Estimates, from a fitted model

For each compound: ML-estimated lattice constant a [ångströms]; ML-estimated volume per atom V₀ [Å³ per atom]; ML-estimated enthalpy of formation ΔH_f [eV/atom]; ML-estimated melting point T_m [kelvin]
NdNi3Ge3 (I4/mmm, tetragonal) 4.40 15.6 -0.59 1470
AlCr3C (Pm-3m) 3.42 11.4 -0.13 1743
austenitic GaFeNi2 5.58 11.9 -0.26 1371
Tb4.21CoMg0.79 (F-43m, cubic) 13.8 27 -0.16 1029
Ni2PtO4 (Fd-3m, cubic) 8.2 10.4 -1.04 1767
Pd5TlP (P4/mmm, tetragonal) 3.99 15.6 -0.42 1330
BRh (P6_3/mmc, hexagonal) 3.10 9.9 -0.43 2010
Cs2Eu5Sn3 (I4/mmm, tetragonal) 5.24 41 -0.66 1242